Crystal, Theory, Remark, n-SBH [eV]
P63/mmc AuSn(0001)/R3m CsNO3(11-20) Schottky contact, ML-r2SCAN+rVV10 with HSE06 band edges, this method failed a lab check, 1.26
R-3m PdCoO2(0001)/P3121 GaAsO4(01-12) Schottky contact, ML-r2SCAN+rVV10 with HSE06 band edges, this method failed a lab check, 1.32